# Approximate values from a learned model for real and hypothetical materials

ML-DFT-r2SCAN run on Ni2Rh3Zn6 in P-62m finished: bulk elastic modulus = 161 GPa
ML-r²SCAN+rVV10 run on CsKTl2Br4 in P2/m finished: E_f = -1.5 eV atom⁻¹
ML-r²SCAN with HSE06's shift run on amorphous Si0.87Ti0.13O0.86N0.76 (remark: a learned potential made the glass; this method failed a lab check) finished: estimated optical band gap E_g from the Tauc plot = 3.5 eV
ML-r²SCAN+rVV10 run on rubidium sulphide (Rb2S) in I4/mcm, #140, (2 1 1) surface finished: E_vac − E_VBM = 2.7 eV
ML-DFT-HSE06 run on ordered Li0.6Cs0.4I in Immm, #71 finished: estimated band gap E_g = 4.9 eV
ML-r²SCAN+rVV10 run on bilayer ZrNbS4 (remark: this method failed a lab check) finished: separation work = 0.33 J/m^2
ML-DFT-PBEsol run on (3 1 1) FePd6Bi surface in Fm-3m, #225 finished: surface formation energy = 1.5 J/m^2
ML-r²SCAN+rVV10 with HSE06 band edges run on fcc Pd (110) contact on cubic BN (100), fit 2 (remark: this method failed a lab check) finished: n-SBH = 3.8 eV